Machine-learning estimates, not calculations

| Compound | Functional | Remark | W<sub>sep</sub> [J/m²] |
|---|---|---|---|
| Mo<sub>2</sub>N (001) covered by PtGe (001) | ML-predicted r²SCAN+rVV10 | - | 2.49 |
| CaZrO<sub>3</sub> (100) covered by LaZn<sub>5</sub> (10-10) | ML-predicted r²SCAN+rVV10 | this method failed a lab check: work of separation | 1.78 |